According to ML-r2SCAN+rVV10, LaSb(100) covered by ScSb(100) has a Φ(ScSb) − Φ(LaSb) of 0.4 eV. At the ML-r2SCAN+rVV10 level, Ga$_{2}$AsP(001) [zincblende (100)] covered by AgCu$_{2}$PS$_{4}$(010) shows an interfacial dipole shift of 0.0 eV. At the ML-r²SCAN level, PbY$_{6}$P$_{4}$ [Cmcm, orthorhombic] shows a net magnetic moment μ of 0.00 μB/atom. At the ML-r²SCAN level, Ni$_{4}$YCaSi$_{4}$ [Cmmm, orthorhombic] shows a resistivity–mean free path product along the best axis of 10 ×10⁻¹⁶ Ω m². At the ML-r2SCAN+rVV10 level, Hg$_{4}$Zn$_{4}$V$_{3}$ [Immm, orthorhombic] shows a R at λ = 650 nm of 56 %. According to ML-r²SCAN, Ac2IrO5 [I4/m] has an elastic stiffness constant C$_{33}$ of 225 GPa. According to ML-r2SCAN+rVV10, Bi(0001) on HfGeO$_{4}$(112) (remark: this method failed a lab check) has a contact angle of 5 deg. At the ML-r²SCAN level, BaSb$_{4}$ [R-3m, rhombohedral] shows a DOS(E$_{F}$) of 0.16 per eV per atom. At the ML-r²SCAN level, La2Ni2In3 [C2/m] shows a largest principal plasma frequency of 3.8 eV. According to ML-r²SCAN, Ga$_{5}$Ca$_{6}$ [Immm, orthorhombic] has a volume-normalized absorption cross section of a small nanosphere in water (400–700 nm) of 29 μm²/μm³. At the ML-r²SCAN level, Tc$_{3}$SmBa$_{4}$S$_{12}$ [C2/m, monoclinic] shows an average volume per atom of 24 Å3/atom. At the ML-r²SCAN level, ZrZnN$_{2}$ [R-3m, rhombohedral] shows a DOS effective mass m*$_{DOS}$ (holes) of 1.1 m0. According to ML-HSE06, TaMnLaCaO$_{6}$ [Pc, monoclinic] has a birefringence of 0.03. According to ML-r²SCAN, Mg$_{6}$Ge$_{2}$Si [Immm, orthorhombic] has a predicted change in the smallest direct energy gap per unit volumetric strain of 0.7 eV. At the ML-r²SCAN level, AlAgCu$_{2}$ [P4/mmm, tetragonal] shows a CIELAB lightness of 82. According to ML-r²SCAN, LiNaC$_{2}$V$_{2}$O$_{8}$ [P2$_{1}$/m, monoclinic] has a tensile modulus of 95 GPa.